Machine-learning estimates for materials that may not exist

According to ML-r²SCAN, an amorphous SiO2/HfO2 gate stack with 75% Yb–25% Ba oxide dipole layer (remark: a learned potential made the glass; this method failed a lab check; the HfO2 is largely crystalline) has a ΔVT of -0.63 V.

At the ML-r²SCAN level, an amorphous SiO2/HfO2 gate stack with 75% Zr–25% Mo oxide dipole layer (remark: a learned potential made the glass; this method failed a lab check; the HfO2 is largely crystalline) shows a ΔVT of -0.14 V.

According to ML-r²SCAN, amorphous SiO2/HfO2 with an oxide layer of 50% Gd and 50% W (remark: a learned potential made the glass; this method failed a lab check; the HfO2 is largely crystalline) has a ΔVT of -0.25 V.

At the ML-r²SCAN level, an amorphous SiO2/HfO2 gate stack with 50% Po–50% Ti oxide dipole layer (remark: a learned potential made the glass; this method failed a lab check; the HfO2 is largely crystalline) shows a ΔVT of -0.74 V.

According to ML-r²SCAN, amorphous SiO2/HfO2 with an oxide layer of Sc, at 10.9×10¹⁴ cations/cm² (remark: a learned potential made the glass; this method failed a lab check; the HfO2 is largely crystalline) has a ΔVT of -0.12 V.

According to ML-r²SCAN, an amorphous SiO2/HfO2 gate stack with 50% Ba–50% U oxide dipole layer (remark: a learned potential made the glass; this method failed a lab check; the HfO2 is largely crystalline) has a ΔVT of -0.60 V.

At the ML-r²SCAN level, amorphous SiO2/HfO2 with an oxide layer of 50% In and 50% Po (remark: a learned potential made the glass; this method failed a lab check; the HfO2 is largely crystalline) shows a ΔVT of -0.58 V.

According to ML-r²SCAN, an amorphous SiO2/HfO2 gate stack with 75% Dy–25% Gd oxide dipole layer (remark: a learned potential made the glass; this method failed a lab check; the HfO2 is largely crystalline) has a ΔVT of -0.40 V.

At the ML-r²SCAN level, an amorphous SiO2/HfO2 gate stack with 75% Tb–25% Po oxide dipole layer (remark: a learned potential made the glass; this method failed a lab check; the HfO2 is largely crystalline) shows a ΔVT of -0.70 V.

According to ML-r²SCAN, an amorphous SiO2/HfO2 gate stack with 75% Yb–25% Al oxide dipole layer (remark: a learned potential made the glass; this method failed a lab check; the HfO2 is largely crystalline) has a ΔVT of -0.19 V.

According to ML-r²SCAN, an amorphous SiO2/HfO2 gate stack with 50% Sn–50% Zr oxide dipole layer (remark: a learned potential made the glass; this method failed a lab check; the HfO2 is largely crystalline) has a ΔVT of -0.10 V.

At the ML-r²SCAN level, amorphous SiO2/HfO2 with an oxide layer of 75% Ga and 25% Nb (remark: a learned potential made the glass; this method failed a lab check; the HfO2 is largely crystalline) shows a ΔVT of 0.09 V.

According to ML-r²SCAN, an amorphous SiO2/HfO2 gate stack with 75% Be–25% B oxide dipole layer (remark: a learned potential made the glass; this method failed a lab check; the HfO2 is largely crystalline) has a ΔVT of 0.08 V.

According to ML-r²SCAN, the a-SiO2/lead oxide/a-HfO2 heterostructure (remark: a learned potential made the glass; this method failed a lab check; the HfO2 is largely crystalline) has a ΔVT of -0.91 V.

According to ML-r²SCAN, amorphous SiO2/HfO2 with an oxide layer of 75% Pm and 25% W (remark: a learned potential made the glass; this method failed a lab check; the HfO2 is largely crystalline) has a ΔVT of -0.40 V.

At the ML-r²SCAN level, amorphous SiO2/HfO2 with an oxide layer of 50% Eu and 50% La (remark: a learned potential made the glass; this method failed a lab check; the HfO2 is largely crystalline) shows a ΔVT of -0.55 V.